Estimates for ideal, clean interfaces

{"formula": "thulium (0001) deposited on ZrRu (110)", "xc": "surrogate r2SCAN+rVV10", "work of separation [J/m²]": 3.4}
{"formula": "iridium oxide (110) deposited on scandium vanadate (110)", "xc": "surrogate r2SCAN+rVV10", "remark": "this method failed a lab check: work of separation", "work of separation [J/m²]": 1.6}
{"formula": "TiTc (100) deposited on trinickel phosphide (110)", "xc": "surrogate r2SCAN+rVV10", "work of separation [J/m²]": 4.3}
{"formula": "Pm-3m TbZn(110) on R-3 CaMgC2O6(10-11)", "xc": "surrogate r2SCAN+rVV10", "remark": "this method failed a lab check: work of separation", "work of separation [J/m²]": 0.9}
{"formula": "Fm-3m Ca(110) on Cmc21 Ge2ON2(110)", "xc": "surrogate r2SCAN+rVV10", "remark": "this method failed a lab check: work of separation", "work of separation [J/m²]": 3.4}
{"formula": "Cmcm DyCl3(001) on P-4m2 InGaP2(001) [zincblende (100)]", "xc": "surrogate r2SCAN+rVV10", "work of separation [J/m²]": 0.3}
{"formula": "cobalt aluminide (110) deposited on praseodymium dihydride (111)", "xc": "surrogate r2SCAN+rVV10", "work of separation [J/m²]": 2}
{"formula": "iridium (111)/TaN-terminated tungsten carbide-type tantalum nitride (101̄1)", "xc": "surrogate r2SCAN+rVV10", "remark": "this method has passed no lab check, and failed one on pairs that react", "work of separation [J/m²]": 3.8}
{"formula": "I4/mcm Hf2Si(211) on P-6m2 NbN(10-12)", "xc": "surrogate r2SCAN+rVV10", "work of separation [J/m²]": 4.2}
{"formula": "TaRuSb (110) deposited on aluminum antimonide (110)", "xc": "surrogate r2SCAN+rVV10", "work of separation [J/m²]": 2.3}
{"formula": "F-43m BeTe(111)A on Cmcm InVO4(010)", "xc": "surrogate r2SCAN+rVV10", "work of separation [J/m²]": 1.6}
{"formula": "NbIr₃ (100) deposited on CZTSe (100)", "xc": "surrogate r2SCAN+rVV10", "remark": "this method failed a lab check: work of separation", "work of separation [J/m²]": 3.2}
{"formula": "I4/mcm Fe2B(101) on Im-3m Nb(110)", "xc": "surrogate r2SCAN+rVV10", "work of separation [J/m²]": 4.6}
{"formula": "niobium tetratelluride (111) deposited on NbIr (100)", "xc": "surrogate r2SCAN+rVV10", "work of separation [J/m²]": 2.7}
{"formula": "Im-3m Cr(100) on P63/mmc VP(10-10)", "xc": "surrogate r2SCAN+rVV10", "work of separation [J/m²]": 3.5}
{"formula": "Fm-3m Ag(100) on Pm-3m ZrRu(110)", "xc": "surrogate r2SCAN+rVV10", "work of separation [J/m²]": 2.8}
{"formula": "hexagonal niobium nitride (101̄1) deposited on Ir₃Si₄ (100)", "xc": "surrogate r2SCAN+rVV10", "work of separation [J/m²]": 3.7}
{"formula": "P-3m1 Ag2F(01-11) on R-3m Al4C3(0001)", "xc": "surrogate r2SCAN+rVV10", "remark": "this method failed a lab check: work of separation", "work of separation [J/m²]": 1.8}
{"formula": "CoGa (111) deposited on zinc selenide (111)A", "xc": "surrogate r2SCAN+rVV10", "remark": "this method failed a lab check: work of separation", "work of separation [J/m²]": 2}
{"formula": "Pt₃Si (111̄) deposited on dititanium nitride (210)", "xc": "surrogate r2SCAN+rVV10", "work of separation [J/m²]": 4.5}
{"formula": "Mo₃Ga (111) deposited on praseodymium hexaboride (111)", "xc": "surrogate r2SCAN+rVV10", "work of separation [J/m²]": 3}
{"formula": "cobalt monosilicide (100) deposited on Cu₂CdSiTe₄ (001)", "xc": "surrogate r2SCAN+rVV10", "remark": "this method failed a lab check: work of separation", "work of separation [J/m²]": 1.5}
{"formula": "zirconium monosilicide (111) deposited on Pd₇Se₄ (100)", "xc": "surrogate r2SCAN+rVV10", "work of separation [J/m²]": 2.8}
{"formula": "P-6m2 ZrTe(10-10) on Cmcm CrB(010)", "xc": "surrogate r2SCAN+rVV10", "work of separation [J/m²]": 2}
{"formula": "potassium bromide (110) deposited on OsAl₂ (001)", "xc": "surrogate r2SCAN+rVV10", "work of separation [J/m²]": 0.4}
{"formula": "P42/n Zr3Ge(100) on Fm-3m Co(100)", "xc": "surrogate r2SCAN+rVV10", "work of separation [J/m²]": 3.9}
{"formula": "lithium telluride (110) deposited on SiC₂N₄ (100)", "xc": "surrogate r2SCAN+rVV10", "work of separation [J/m²]": 0.9}
{"formula": "LiPb (112̄0) deposited on aluminum phosphate (0001)", "xc": "surrogate r2SCAN+rVV10", "remark": "this method failed a lab check: work of separation", "work of separation [J/m²]": 1.2}
{"formula": "scandium diboride (0001) deposited on niobium (110)", "xc": "surrogate r2SCAN+rVV10", "work of separation [J/m²]": 7.4}
{"formula": "thulium oxyiodide (001) deposited on zinc indium selenide (100)", "xc": "surrogate r2SCAN+rVV10", "work of separation [J/m²]": 0.1}
{"formula": "NaTmS₂ (101̄4) deposited on copper niobium selenide (100)", "xc": "surrogate r2SCAN+rVV10", "work of separation [J/m²]": 0.8}
{"formula": "P-3m1 CaI2(0001) on Fm-3m CaF2(111)", "xc": "surrogate r2SCAN+rVV10", "work of separation [J/m²]": 0.2}